Machine-learning estimates for materials that may not exist

Task: estimate the ML-r2SCAN+rVV10 result for PSe3Si (#148).
Answer: distance to the next valence band 0.588 eV

Q: What does ML-r2SCAN, against HSE06's band edges give for Tl on Be's site in Ca2MgBe3N4 (I4/mcm)?
A: The defect's deepest level, from the nearer band edge is 0.90 eV.

Task: estimate the ML-r2SCAN+rVV10 result for Al(111) on GeO2(110) (rutile structure) (remark: this method failed a lab check).
Answer: work of adhesion (at most twice the metal's surface energy) 1.51 J/m²

Q: What does ML-DFT (r2SCAN) give for Li4O16P4SnZr (#147)?
A: The electron mass (along c) is 3.6 m_e.

Task: estimate the ML-r2SCAN+rVV10 result for MAX-phase Ti2AlN(0001) on a rhombohedral Ga7Te10(01-12) substrate.
Answer: interface dipole -0.01 eV

Q: What does ML-DFT (r2SCAN) give for Au16Ca8GaMg3Zn12 (#1)?
A: The interband ε2 (1 eV) is 46.9.

Q: What does ML-r2SCAN+rVV10 give for Ba2CaSe4Sn (#10) (temperature: 300 K)?
A: The lattice thermal conductivity in 100 nm grains is 1.11 W/(m K).

Q: What does ML-r2SCAN+rVV10 shifted to the HSE06 gap give for C10H13NOS (#2)?
A: The onset of direct absorption at 1 per μm is 4.17 eV.

Task: estimate the ML-r2SCAN+U result for BaCa6Mn4O20Pt2 (#6).
Answer: lead of parallel spins over the best other order -3 meV per magnetic atom

Task: estimate the ML-DFT-PBEsol result for O4SnTi (#65).
Answer: net magnetic moment 0.000 μB per atom

Task: estimate the ML-r2SCAN+SOC result for H9Rb2Tc (#189).
Answer: valence spin splitting 0.01 meV

Q: What does ML-DFT (r2SCAN) give for the (0001) surface of Al2BaO8Ti2 (#147)?
A: The filled surface states above valence top is 0.230 eV.